Formula & Space group & Case & Theory & Remark & Transition level above valence band (0/-1) [eV] \\
\hline
RbHfF5 & Cmce & Ti on Hf's site & ML-HSE06 & further charges may be stable & 6.12 \\
PtO2N2 & R-3m, No. 166 & H in an interstitial position (H_i) & ML-HSE06 & further charges may be stable & 2.75 \\
ZnAlSiN3 & Cc, No. 9 & Ag incorporated on the Al sublattice (AgAl) & ML-HSE06 & further charges may be stable & 1.64 \\
Fr2RbLi3F6 & I4/mcm & O on F's site & ML-r2SCAN with HSE06 band edges & further charges may be stable & 4.17 \\
W2SeS3 & Pm & interstitial H & ML-DD-RSH-CAM & further charges may be stable & 1.31 \\
Tb2MgS4 & Cmc21 & Mg vacancy & ML-HSE06 & further charges may be stable; 4f levels left out & 0.53 \\
KAgPo & P4/nmm, No. 129 & K vacancy (VK) & ML-HSE06 & further charges may be stable & 0.04 \\
W2Se3S & Pnnm & S on Se's site & ML-HSE06 & further charges may be stable & 1.52 \\
AlAs2 & P21/c, No. 14 & Cr incorporated on the As sublattice (CrAs) & ML-r2SCAN with HSE06 band edges & further charges may be stable & 0.77 \\
SrGe2O2N2 & Pbcn & Si on N's site & ML-DD-RSH-CAM & further charges may be stable & 3.69 \\
BaIn2O4 & P21/c & Cl on O's site & ML-HSE06 & further charges may be stable & 2.92 \\
Mg2ZnSe2Te & Cmc21, No. 36 & Se vacancy (VSe) & ML-r2SCAN with HSE06 band edges & further charges may be stable & 2.88 \\
Ge3Ir2S3 & R-3 & Cl on S's site & ML-HSE06 & further charges may be stable & 1.20 \\
Cu2ZnGeSe4 & P41, No. 76 & C incorporated on the Se sublattice (CSe) & ML-DD-RSH-CAM & further charges may be stable & 0.61 \\
Li2Pt(IO3)6 & P3, No. 143 & N incorporated on the O sublattice (NO) & ML-r2SCAN with HSE06 band edges & further charges may be stable & 2.25 \\
Na3SbO3 & I-43m, No. 217 & F incorporated on the O sublattice (FO) & ML-r2SCAN with HSE06 band edges & further charges may be stable & 2.84 \\
Sc3Ga5O12 & Ia-3d, No. 230 & Mn incorporated on the Sc sublattice (MnSc) & ML-r2SCAN with HSE06 band edges & further charges may be stable & 2.35 \\
BiSb3Te6 & Cm, No. 8 & N incorporated on the Te sublattice (NTe) & ML-HSE06 & further charges may be stable & 0.00 \\
C16H15N5O & P-1, No. 2 & Mg incorporated on the H sublattice (MgH) & ML-r2SCAN with HSE06 band edges & further charges may be stable & 2.73 \\
Ga4GeO8 & C2/m, No. 12 & Al incorporated on the Ge sublattice (AlGe) & ML-r2SCAN with HSE06 band edges & further charges may be stable & 1.43 \\
GaVO4 & Cmcm, No. 63 & Pd incorporated on the O sublattice (Pd_O) & ML-HSE06 & further charges may be stable & 3.51 \\
WOS & P-3m1, No. 164 & O-on-W antisite (OW) & ML-r2SCAN+rVV10 with HSE06 band edges & further charges may be stable & 0.92 \\
Cu3NbSe2S2 & Cmm2, No. 35 & P incorporated on the S sublattice (PS) & ML-DD-RSH-CAM & further charges may be stable & 1.13 \\
BiSbO4 & P21/c, No. 14 & interstitial Sb (Sb_i) & ML-HSE06 & further charges may be stable & 2.99 \\